Output of a DFT surrogate for real and hypothetical materials (not simulated directly):

1. NbGa<sub>3</sub>/GaAs(110) Schottky junction: ML-r2SCAN with HSE06 band edges (remark: this method failed a lab check) electron Schottky barrier 0.61 eV